Machine-learning estimates, not calculations

ML-estimated r²SCAN+rVV10 gives P63/mmc Mg(0001) on R-3m BaSiF6(11-20) (remark: this method failed a lab check: work of separation) a work of separation of 0.31 J/m².
ML-estimated r²SCAN+rVV10 gives FeSe2(001) (Pnnm) on a K2O(110) (Fm-3m) substrate a work of separation of 0.91 J/m².
ML-estimated r²SCAN+rVV10 gives UO2F2(0001) (R-3m) on an InAs(111)A (F-43m) substrate a work of separation of 0.48 J/m².
ML-estimated r²SCAN+rVV10 predicts that Pm-3m TiIr3(111) on P4/mmm TiAl(110) has a work of separation of 4.78 J/m².
ML-estimated r²SCAN+rVV10 predicts that Ni2Si(101) (Pnma) on a Bi2Te2S(0001) (R-3m) substrate (remark: this method failed a lab check: work of separation) has a work of separation of 1.06 J/m².
ML-estimated r²SCAN+rVV10 predicts that MnIr(110) (P4/mmm) on a Ca(110) (Fm-3m) substrate has a work of separation of 2.62 J/m².
ML-estimated r²SCAN+rVV10 predicts that P4/mmm Sr2Nb5O9(001) on Fm-3m LuS(100) has a work of separation of 1.68 J/m².
ML-estimated r²SCAN+rVV10 gives Pd3Te2(021) (Cmcm) on a CaPdF6(01-12) (R-3) substrate (remark: this method failed a lab check: work of separation) a work of separation of 0.98 J/m².
ML-estimated r²SCAN+rVV10 predicts that NbPd3(112) (I4/mmm) on a TiSi2(001) (Fddd) substrate has a work of separation of 4 J/m².
ML-estimated r²SCAN+rVV10 gives Co2MnGa(111) (Fm-3m) on a MoSi2(110) (I4/mmm) substrate a work of separation of 4.25 J/m².
ML-estimated r²SCAN+rVV10 predicts that Nb6C5(11-1) (C2/m) on a Ta2N(10-10) (P-31m) substrate has a work of separation of 4.35 J/m².
ML-estimated r²SCAN+rVV10 predicts that ScTe(10-11) (P63/mmc) on a NbN(10-12) (P-6m2) substrate has a work of separation of 2.39 J/m².